Estimates for ideal, clean interfaces

| Formula | Theory | Remark | Ideal work of separation [J m⁻²] |
|---|---|---|---|
| Fm-3m Pd(111) with a P6/mmm YGa2(11-20) overlayer | ML-predicted r2SCAN+rVV10 | - | 4.06 |
| Pnma CaMnO3(010) with a Pnma HfSi(210) overlayer | ML-predicted r2SCAN+rVV10 | this method failed a lab check: work of separation | 2.95 |
| Pm-3m SrTl(111) on Fm-3m Ir(100) | ML-predicted r2SCAN+rVV10 | - | 3.27 |
| Pm-3m TiIr3(100) on I4/mmm K2HgO2(001) | ML-predicted r2SCAN+rVV10 | this method failed a lab check: work of separation | 0.66 |
| Pnnm Pd2B(101) with a P21/c Pd7Se2(001) overlayer | ML-predicted r2SCAN+rVV10 | - | 3.05 |
| P42/nmc HfO2(101) with a F-43m YNiBi(110) overlayer | ML-predicted r2SCAN+rVV10 | - | 1.42 |
| Immm Na2PtO2(010) with a Fd-3m LaNi2(111) overlayer | ML-predicted r2SCAN+rVV10 | this method failed a lab check: work of separation | 1.22 |
| P63/mmc MgMoN2(10-10) with a Pnnm RuAs2(010) overlayer | ML-predicted r2SCAN+rVV10 | - | 1.76 |
| I4/mcm Mo5Ge3(100) on Fm-3m Al(111) | ML-predicted r2SCAN+rVV10 | - | 2.29 |
| Pm-3m TiRu(110) on Pmmn Cu3Sn(021) | ML-predicted r2SCAN+rVV10 | - | 3.25 |
| P4/nmm ThOTe(001) with a P-4m2 AlGaAs2(001) [zincblende (100)] overlayer | ML-predicted r2SCAN+rVV10 | - | 0.51 |
| Fm-3m ZrO2(110) with an I41md NbAs(103) overlayer | ML-predicted r2SCAN+rVV10 | this method failed a lab check: work of separation | 1.23 |
| Im-3m Ta(100) with a Fddd TiGe2(111) overlayer | ML-predicted r2SCAN+rVV10 | - | 4.05 |
| Pmmn RuB2(001) on P42/mnm MgH2(110) | ML-predicted r2SCAN+rVV10 | this method failed a lab check: work of separation | 2.3 |
| interface between RuAl(110) and Ca-terminated CaZrO3(010) | ML-predicted r2SCAN+rVV10 | this method failed a lab check: a work of adhesion's change between two substrates | 1.17 |
| F-43m GaAs(110) with a R-3m PtTe(0001) overlayer | ML-predicted r2SCAN+rVV10 | this method failed a lab check: work of separation | 0.35 |
| P2/c ZnWO4(110) with a Fm-3m Au(100) overlayer | ML-predicted r2SCAN+rVV10 | this method failed a lab check: work of separation | 0.74 |
| Pm-3m YPt3(100) on Cmcm InPO4(001) | ML-predicted r2SCAN+rVV10 | this method failed a lab check: work of separation | 2.52 |
| I4/mmm In(001) with a P-3m1 Ni2In3(10-10) overlayer | ML-predicted r2SCAN+rVV10 | - | 2.08 |
| R-3m Sb(0001) with a Pnma NiGe(001) overlayer | ML-predicted r2SCAN+rVV10 | - | 0.92 |
| P4/mmm FePt(001) with a P63/mmc Hf(10-10) overlayer | ML-predicted r2SCAN+rVV10 | - | 5.39 |
| F-43m ZnTe(110) with a R-3 Ba2BiSbO6(10-14) overlayer | ML-predicted r2SCAN+rVV10 | - | 0.61 |
| I4/mmm In(101) with a Fm-3m Ni(100) overlayer | ML-predicted r2SCAN+rVV10 | - | 3 |
| P-3m1 Er2O2Se(0001) with a P21/m HfSe3(101) overlayer | ML-predicted r2SCAN+rVV10 | - | 0.46 |